Machine-learning estimates, not calculations

1. corundum (Al2O3), single Mg atom replacing Al immediately neighbouring a single Te atom replacing O: surrogate HSE06 binding energy (positive if they attract) (between neutral defects) 2.3 eV
2. silicon, Ga on Si's site next to interstitial Cl: ML-predicted HSE06 binding energy for all-neutral constituents 1.84 eV
3. α-quartz SiO2, interstitial P atoms [+5]: ML-predicted HSE06 migration barrier 1.91 eV
4. polar orthorhombic HfO2, complex of As occupying one Hf site and the Sc-on-Hf substitution at nearest-neighbour separation: estimated HSE06 (remark: shallow levels aren't counted) energy of the -2/-4 transition below the conduction band bottom 1.09 eV